# Surrogate-model predictions for possibly hypothetical materials (not first-principles results)

ML-DFT-r2SCAN run on C3H3CuN2 [P2_1/c, monoclinic] finished: mean lattice thermal conductivity with one isotope of each element at 300 K by the Boltzmann equation in r2SCAN = 1.38 W/(m K)
ML-r2SCAN+rVV10 run on DyNbO4 [I41/amd] finished: mean lattice thermal conductivity with one isotope of each element at 300 K by the Boltzmann equation in r2SCAN = 6.8 W/(m K)
ML-r2SCAN+U run on SrMn4SbIr3Se6O12 [P312, trigonal], calculated at 300 K finished: isotopically pure lattice thermal conductivity = 3.3 W/(m K)
ML-DFT-r2SCAN run on magnesium chromium selenide (MgCr2Se4) [C2/m, monoclinic], calculated at 300 K finished: isotopically pure lattice thermal conductivity = 6.0 W/(m K)